Q: What does ML-r2SCAN with HSE06 band edges give for thulium on the strontium site in SrBa₅O₆ (C2/m, no. 12) (remark: further charges may be stable; 4f levels left out)?
A: The (+/0) charge transition level above the VBM is 3.45 eV.

Task: estimate the ML-r2SCAN meta-GGA result for Au₄Sc (I4/m, no. 87).
Answer: ħω_p (r²SCAN) 4.66 eV

Task: estimate the ML-r2SCAN with hybrid band edges result for a Zr₀.₈Nb₀.₂O₂.₁/1L-WSe₂ stack (remark: a learned potential made the glass; this method failed a lab check).
Answer: conduction band lineup (Zr₀.₈Nb₀.₂O₂.₁ measured from WSe₂) 0.50 eV

Task: estimate the ML-r2SCAN+rVV10 result for Ac₂SrS₄ (I-4m2, no. 119).
Answer: valence-band hole effective mass 1.14 m0